Machine-learning estimates, not calculations

SrRuO3(010) (Pnma)/LaNi2(100) (Fd-3m) / ML-estimated r²SCAN+rVV10 / work of separation per unit area: 3.95 J m-2
SiSe2(010) (Ibam)/AgCu2PS4(010) (Pmn2_1) / ML-estimated r²SCAN+rVV10 / work of separation per unit area: 0.24 J m-2